orthorhombic Ca3AsN(100) on a cubic Dy2O3(110) substrate was studied in ML-r²SCAN+rVV10 with HSE06 band edges (remark: 4f levels left out), where its valence band step from the substrate to the film equals 3.6 eV.
Within ML-r²SCAN+rVV10 with HSE06 band edges, orthorhombic Sn2S3(001) on a rhombohedral IrF3(10-14) substrate, coincidence cell 2 is found to have a valence band step from the substrate to the film of 0.4 eV.